These calculated values have been blurred a little, so none is exact

| formula | symmetry | system | functional | remark | result |
|---|---|---|---|---|---|
| 4H-silicon carbide | - | F–S defect pair (F_i–S_C) | approximate HSE06 hybrid DFT | - | trap level E_t − E_v (+/0) 3.08 eV |
| ferroelectric orthorhombic hafnium oxide | - | H–C defect pair (H_i–C_O) | approximate HSE06 hybrid DFT | C_O–H_i(+5) may not be converged | trap level E_t − E_v (5+/3+) 2.58 eV |
| wurtzite GaN | P63mc | B on Ga's site next to Li on Ga's site | approximate HSE06 hybrid DFT | - | association energy (neutral pair from neutral constituents, > 0 is attractive) 0.92 eV |
| alpha-alumina | - | Ti–Ca defect pair (Ti_Al–Ca_Al) | approximate HSE06 hybrid DFT | - | trap level E_t − E_v (+/0) 0.64 eV |